At the ML-r²SCAN+rVV10 level, the Si-terminated CoSi(111)/Cr(110) interface (remark: this method failed a lab check) shows a W_sep of 4.11 J m-2.